Estimates for ideal, clean interfaces

{"compound": "TmIn3(111) on Sc2O2S(0001)", "method": "ML-estimated r²SCAN+rVV10", "remark": "this method failed a lab check: work of separation", "ideal work of separation [J m-2]": 0.74}
{"compound": "Mo(100) on HfB12(111)", "method": "ML-estimated r²SCAN+rVV10", "ideal work of separation [J m-2]": 5.98}
{"compound": "Cr2AlC(0001) on IrGe4(0001)", "method": "ML-estimated r²SCAN+rVV10", "ideal work of separation [J m-2]": 3.92}
{"compound": "BaZnOS(010) on SrN6(011)", "method": "ML-estimated r²SCAN+rVV10", "ideal work of separation [J m-2]": 0.8}
{"compound": "Pm-3m TiTc(100) on Pm-3m CoAl(110)", "method": "ML-estimated r²SCAN+rVV10", "ideal work of separation [J m-2]": 4.21}
{"compound": "fcc Co(110) on ZrSi2(021)", "method": "ML-estimated r²SCAN+rVV10", "ideal work of separation [J m-2]": 4.06}
{"compound": "Ag(111) on CuAlSe2(101)", "method": "ML-estimated r²SCAN+rVV10", "remark": "this method failed a lab check: work of separation", "ideal work of separation [J m-2]": 0.9}
{"compound": "TiIr3(100) on V2AlC(0001)", "method": "ML-estimated r²SCAN+rVV10", "ideal work of separation [J m-2]": 6.25}
{"compound": "MoN(10-10) on Rb2HgO2(001)", "method": "ML-estimated r²SCAN+rVV10", "remark": "this method failed a lab check: work of separation", "ideal work of separation [J m-2]": 0.34}
{"compound": "TaTe4(110) on ZrSi(010)", "method": "ML-estimated r²SCAN+rVV10", "ideal work of separation [J m-2]": 0.88}
{"compound": "TaN(11-20) [P-62m] on cubic GeTe(100)", "method": "ML-estimated r²SCAN+rVV10", "remark": "this method failed a lab check: work of separation", "ideal work of separation [J m-2]": 0.78}
{"compound": "Fm-3m VH2(111) on Pm-3m ScPd3(100)", "method": "ML-estimated r²SCAN+rVV10", "ideal work of separation [J m-2]": 2.53}
{"compound": "Cmc21 Rb2S3(010) on P42/nmc ZrO2(100)", "method": "ML-estimated r²SCAN+rVV10", "ideal work of separation [J m-2]": 0.68}
{"compound": "AgBr(100) on LiH(100)", "method": "ML-estimated r²SCAN+rVV10", "ideal work of separation [J m-2]": 0.4}
{"compound": "DyH2(111) on As(0001)", "method": "ML-estimated r²SCAN+rVV10", "ideal work of separation [J m-2]": 1.33}
{"compound": "Pm-3m ZrRu(111) on P63/mcm Hf5Ge3(10-11)", "method": "ML-estimated r²SCAN+rVV10", "ideal work of separation [J m-2]": 4.39}
{"compound": "ThN(100) on La2Zr2O7(110)", "method": "ML-estimated r²SCAN+rVV10", "remark": "this method failed a lab check: work of separation", "ideal work of separation [J m-2]": 1.53}
{"compound": "YPd3(100) on Co2MnSi(111)", "method": "ML-estimated r²SCAN+rVV10", "ideal work of separation [J m-2]": 3.73}
{"compound": "Pt2Si3(0001) on Pt2Ge3(100)", "method": "ML-estimated r²SCAN+rVV10", "ideal work of separation [J m-2]": 2.69}
{"compound": "interface between Li(110) and TiO2-ended BaTiO3(001)", "method": "ML-estimated r²SCAN+rVV10", "remark": "this method failed a lab check: a work of adhesion's change between two substrates", "ideal work of separation [J m-2]": 2.2}
{"compound": "Pd(100) on GdScO3(100)", "method": "ML-estimated r²SCAN+rVV10", "remark": "this method failed a lab check: work of separation", "ideal work of separation [J m-2]": 2}
{"compound": "Ra(100) on MgB2(0001)", "method": "ML-estimated r²SCAN+rVV10", "ideal work of separation [J m-2]": 2.29}
{"compound": "P63mc CdSe(10-10) on Ibam Ba2ZnAs2(010)", "method": "ML-estimated r²SCAN+rVV10", "ideal work of separation [J m-2]": 0.81}
{"compound": "Cu3Au(110) on MgH2(110)", "method": "ML-estimated r²SCAN+rVV10", "remark": "this method failed a lab check: work of separation", "ideal work of separation [J m-2]": 1.45}